Predictions of a model fitted to DFT for materials that may not exist (not simulated directly)

Calculations on a NdSF (001)/Bi$_2$OS$_2$ (001) heterostructure with ML-r²SCAN+rVV10 with HSE06 band edges (remark: 4f levels left out) yield a valence band offset (NdSF relative to Bi$_2$OS$_2$) of -1.0 eV.
With ML-r²SCAN+U, we obtain for Gd$_3$WO$_6$ (R$\bar{3}$) (calculated at 300 K) a lattice thermal conductivity without isotope scattering of 10 W m⁻¹ K⁻¹.
With ML-HSE06 + spin-orbit coupling, we obtain for the interface of GaAs$_{0.3125}$Sb$_{0.6875}$ with In$_{0.25}$Al$_{0.75}$As, (110) orientation, at the in-plane lattice constant of In$_{0.75}$Al$_{0.25}$P (remark: this method failed a lab check) a conduction band offset (In$_{0.25}$Al$_{0.75}$As relative to GaAs$_{0.3125}$Sb$_{0.6875}$) of 0.2 eV.
Calculations on a-SiAsSe (atomic ratio Si:As:Se = 8:38:54) with ML-r²SCAN+D3 (remark: a learned potential made the glass) yield a predicted energy gap excluding band tails of 1.8 eV.
Calculations on ZrTiCoRh (P3) with ML-DFT (r2SCAN) yield a predicted energy gap of 0.0 eV.
With ML-DFT (r2SCAN), we obtain for the W host with Hg solute at T = 900 K a ΔG$_{seg}$ (bulk → GB) of -1.7 eV.
With ML-DFT (r2SCAN), we obtain for a-Si–Al–O–N (36.4 at.% Si, 5.9 at.% Al, 9.8 at.% O and 47.9 at.% N) (remark: a learned potential made the glass) a zero-frequency dielectric constant of 8.
Calculations on Mg$_6$NiCu (Amm2) with ML-DFT (r2SCAN) yield a bulk modulus B of 54 GPa.
Calculations on Ag$_6$SiO$_4$(TeO$_4$) (I4$_1$/amd) with ML-DFT (r2SCAN) yield a bulk modulus B of 93 GPa.
With ML-DFT (r2SCAN), we obtain for Sc$_2$Zn$_6$FeAu$_3$ (P2$_1$/m) a formation enthalpy of -0.4 eV per atom.
Calculations on CaFeGe(10$\bar{1}$1) surface (P6$_3$/mmc) with ML-DFT (r2SCAN) yield a work function of 3.2 eV.
With ML-DFT (r2SCAN), we obtain for BaAg2In2 (I4/mmm) an electrical resistivity at 300 K of 29 micro-ohm cm.